Calculated results with some random noise added

{"formula": "hexagonal lanthanum sesquioxide", "case": "N–vacancy defect pair (N_O–V_O)", "xc": "approximate HSE", "remark": "a level of N_O–v_O may be missing", "(−3/−2) level's depth below the conduction band minimum [eV]": -0.18}